Surrogate-model predictions

estimated hybrid DFT (HSE06) predicts that a complex of vanadium incorporated on the C sublattice and Cl incorporated on the C sublattice in zinc-blende silicon carbide has a binding energy Eb (Cl_C^3+ + vanadium_C^+ -> (Cl_C–vanadium_C)^4+, > 0 is attractive) of -0.86 eV.

ML-estimated HSE06 gives Ge on C's site next to a vacancy of C in diamond (C) a binding energy of the pair in charge state +1 of 5.86 eV.

estimated HSE06 predicts that K on Al moving with a neighbouring V_Al in the -5 charge state in Al2O3 (θ-phase) has a diffusion barrier of 2.84 eV.

ML-HSE06 predicts that the Si_Hf substitutional defect with Li at a site normally held by Hf as its nearest neighbour in polar orthorhombic HfO2 has a binding energy with pair and constituents neutral of 1.31 eV.

ML-r2SCAN gives Co atom at an interstitial site in charge state 0 in ZnTe [F-43m] (zinc-blende) an activation energy for migration of 0.29 eV.

surrogate HSE06 predicts that the Ti_Cd-Cu_i complex in zinc-blende CdTe [F-43m] (remark: shallow levels aren't counted) has a transition level above valence band (+3/+1) of 0.44 eV.

surrogate r2SCAN gives diffusing Ta interstitials with charge +2 in zinc-blende ZnSe a migration barrier of 1.36 eV.

ML-estimated HSE06 gives the Zn_In-C_i pair in bixbyite In2O3 a Fermi-level-dependent binding energy at mid-gap of 3.08 eV.

estimated HSE06 gives C on the Ga sublattice with the Al-on-Ga substitution as its nearest neighbour in β-Ga2O3 (remark: shallow levels aren't counted) a +2/+1 thermodynamic level (from VBM) of 0.44 eV.

surrogate r2SCAN predicts that the interstitial Se atom carrying total charge 0 in La2O3 (hexagonal) has a migration barrier of 0.79 eV.

ML-HSE06 gives an extra H atom between lattice sites adjacent to one C atom in an interstitial position in zinc-blende ZnS [F-43m] (remark: shallow levels aren't counted) a charge transition level (0/-1) below the conduction band minimum of 1.29 eV.

ML-predicted HSE06 predicts that the nearest-neighbour pair of the Mn_i defect and the Mn-on-Si substitution in Si-I (remark: shallow levels aren't counted) has a +1/0 level, VBM-referenced of 0.79 eV.

ML-HSE06 predicts that the Cu_Zn-Sc_Zn pair in wurtzite ZnO (remark: shallow levels aren't counted) has a ε(+1/0) referenced to the valence band edge of 2.23 eV.

ML-estimated HSE06 predicts that C on N's site next to interstitial N in wurtzite AlN [P63mc] has a binding energy (attraction positive) for C_N(+1) + N_i(+2) → C_N–N_i(+3) of 3.07 eV.

estimated HSE06 gives P occupying one N site adjacent to W at a site normally held by Ga in wurtzite GaN a complex binding energy with E_F at mid-gap of 0.35 eV.

ML-estimated r2SCAN predicts that the +2 state of W_int in MoS2 [P63/mmc] (bulk 2H) has a migration barrier of 1.32 eV.

ML-estimated r2SCAN gives Nb_Ti–V_Ti pair in rock-salt TiC an energy barrier for diffusion (excluding formation) of 5.5 eV.

surrogate HSE06 gives a Te_As substitution beside substitutional Cl on the As sublattice in zinc-blende GaAs a binding energy (positive if they attract) (Cl_As(+2) + Te_As(+1) → Cl_As–Te_As(+3)) of -0.48 eV.

estimated HSE06 gives La on Zr's site next to W on Zr's site in monoclinic ZrO2 [P21/c] (remark: shallow levels aren't counted) a 0/-1 charge-state transition energy above the VBM of 3.74 eV.

ML-HSE06 predicts that a complex of nitrogen on the antimony site and tungsten at a gallium site in GaSb-I has a binding energy for all-neutral constituents of 0.47 eV.

ML-r2SCAN gives the interstitial Pt atom with charge +2 in Cu2O (cuprite) a kinetic barrier to long-range diffusion of 1.17 eV.

ML-HSE06 predicts that a Li atom occupying a Ga site beside Cd at a Ga site in In0.5Ga0.5As, with In and Ga in alternate (001) planes (the real alloy is mostly random) has a binding energy for Cd_Ga(-1) + Li_Ga(0) → Cd_Ga–Li_Ga(-1) of 0.13 eV.

ML-predicted HSE06 predicts that B occupying one Zr site directly beside a single La atom replacing Zr in HfZrO4 [Pc] (an ordered alloy) has a binding energy (positive if they attract) (B_Zr(+1) + La_Zr(0) → B_Zr–La_Zr(+1)) of 1.56 eV.

surrogate HSE06 gives Fe on B's site next to La on B's site in zinc-blende BN (remark: shallow levels aren't counted) a location of ε(+1/0) above the valence band edge of 1.34 eV.